This document contains no calculations or measurements, only machine-learned estimates of what each named method would give. Some random noise has been added.

This section concerns N at a site normally held by Si at an interface site in the amorphous Nb2O5/Si(001) stack (remark: an idealized interface; a learned potential made the glass), whose segregation energy (minimum dopant energy over interface sites minus its energy within the semiconductor) in ML-r2SCAN is -2.2 eV.
The ML-r2SCAN data give the relaxed separation work (lower of the values for leaving the impurity on the film or on the substrate) for CuAu(101)/Nb2C(01-11) (anti-CdI2 structure) with 3.8e14 O atoms per square centimetre between film and substrate (remark: not checked against measurements) as 1.1 J/m2.
Applied to interstitial Zn at the interface that Si(001) forms with amorphous SnO2 (remark: an idealized interface; a learned potential made the glass), ML-r2SCAN gives the interface segregation energy (lowest-energy interface site minus semiconductor bulk site) as -2.65 eV.
The predicted neutral complex binding energy for an empty Hf lattice site and a single vanadium atom replacing Hf on neighbouring sites in monoclinic HfO2, using ML-HSE06, is 4.35 eV.
ML-HSE06 | SiGe containing a single Cr atom replacing Si and the Mn_i defect as nearest neighbours | pair dissociation energy (energy needed to split the neutral pair into isolated neutral defects) | 2.65 eV
We consider Y2C on Si(001) with Cu at an interstitial site at the interface (remark: an idealized interface), for which the ML-r2SCAN bulk-to-interface segregation energy is -2.2 eV.
For interstitial Ru at the boundary between Si(111) and a film of Pd5In3 (relaxed from COD 1539292) (remark: an idealized interface), the interface segregation energy at the ML-r2SCAN level of theory is about -2.4 eV.
Estimated capture energy (drop in energy on adding one neutral interstitial to the neutral cluster) for Ag at an interstitial site attached to a cluster of four In substituted next to a vacancy in silicon (ML-HSE06): 1.60 eV.
ML-r2SCAN puts the interfacial segregation energy for As on the Ge sublattice at the interface of Bi on Ge(111) (remark: an idealized interface) at -0.8 eV.
When one Na atom in place of a host Al atom paired with substitutional Bi on the O site at nearest-neighbour distance in α-Al2O3 is treated with ML-HSE06, the pair binding strength (energy by which the neutral pair lies below its separate neutral constituents) is 3.96 eV.
Result for interstitial Co held at the vacancy-dopant cluster In2V in Si, ML-HSE06 level, interstitial detachment energy (cost of moving the added interstitial far from the cluster, all species neutral): 1.88 eV.
Here the relaxed work of adhesion for a film of Ni(001) on LiTaO3(11-20) (lithium niobate structure) with 2.5e14 atoms/cm² of H at the interface (remark: not checked against measurements) is given by ML-r2SCAN as about 1.2 J/m2.
As for the Nb interstitial and Se on the O sublattice on neighbouring sites in β-Ga2O3, the binding energy (energy released when two neutral defects form a neutral pair) with ML-HSE06 comes out at -1.1 eV.
Evaluating the relaxed adhesion energy (work per area to split the interface, minimized over which surface keeps the impurity) for the Nb(110)-on-TiAl-ended Ti3AlN(111) (antiperovskite structure) interface carrying O at a dose of 6.9e14 cm^-2 (remark: not checked against measurements) with ML-r2SCAN gives 2.9 J/m².
Within ML-r2SCAN, the interface segregation energy for the Cr3Ge/SiGe(001) heterointerface hosting Sn on a host lattice site (remark: an idealized interface) comes to -0.54 eV.
The value we adopt for the ML-HSE06 cluster binding energy (isolated neutral vacancy and dopants minus the neutral cluster) of a monovacancy with four B substituted in its first shell in silicon is about 2.24 eV.
[ML-HSE06] The pair binding strength (energy by which the neutral pair lies below its separate neutral constituents) for the Ti-on-Si substitution paired with a single Ge atom replacing Si at nearest-neighbour distance in Si (Fd-3m) is about 0.5 eV.
As for the Ca_Si substitutional defect and a single Cr atom replacing Ge on neighbouring sites in SiGe (F-43m), the defect binding energy (pair and separate parts all uncharged, positive means bound) with ML-HSE06 comes out at 1.70 eV.
